Q: What does ML-r2SCAN+U+rVV10 give for U2Mo2S5O5 [R-3m]?
A: The shear modulus is 36 GPa.

Q: What does ML-DFT (r2SCAN) give for CdCo2Ge2Pd5S3 [Pmmm]?
A: The shear modulus is 39 GPa.